{"formula": "In2Ga4O9", "sg": "P1, No. 1", "xc": "ML-r2SCAN", "static εr": 12.9}
{"formula": "Zn0.3125Mg0.6875S0.0625Se0.9375/GaAs0.625Sb0.375 heterojunction, (001) orientation, at the in-plane lattice constant of InP", "xc": "ML-HSE06+SOC", "remark": "this method failed a lab check", "conduction band offset (GaAs0.625Sb0.375 relative to Zn0.3125Mg0.6875S0.0625Se0.9375) [eV]": -0.45}
{"formula": "sodium oxide", "sg": "Pnma, No. 62", "xc": "ML-DD-RSH-CAM", "estimated Eg [eV]": 5.53}
{"formula": "AlF3", "sg": "P-3c1", "case": "F vacancy, in the growth that favours it most", "xc": "ML-r2SCAN with HSE06 band edges", "remark": "further charges may be stable", "defect formation enthalpy with the Fermi energy at midgap [eV]": -0.01}
{"formula": "RuAlBi2O6", "sg": "P21/c, No. 14", "xc": "ML-r2SCAN", "estimated Eg [eV]": 0.31}
{"formula": "Mg3ZnO4", "sg": "P-43m", "case": "Li on Zn's site", "xc": "ML-r2SCAN with HSE06 band edges", "remark": "further charges may be stable", "transition level ε(−/0) measured from the VBM [eV]": 1.74}
{"formula": "ScGa on diamond(110)", "xc": "ML-r2SCAN", "specific interface energy γi [J/m²]": 3.09}
{"formula": "MnWMo", "sg": "Cmcm, No. 63", "case": "(Mo_W + W_Mo) defect complex, charge: 0", "xc": "ML-r2SCAN", "ΔE for site exchange of a nearby atom pair [eV]": -0.18}